Ru3B2 in P4/mbm by ML-r2SCAN → phonon contribution to the Helmholtz free energy (T = 298 K) 28 meV atom⁻¹
palladium(II) sulfide in P42/m by ML-r2SCAN → phonon contribution to the Helmholtz free energy (T = 298 K) 3 meV atom⁻¹
CaFe10O16 in C2221 by ML-r2SCAN+U → phonon contribution to the Helmholtz free energy (T = 298 K) 42 meV atom⁻¹
YSBr in Pnma by ML-r2SCAN+rVV10 → phonon contribution to the Helmholtz free energy (T = 298 K) -29 meV atom⁻¹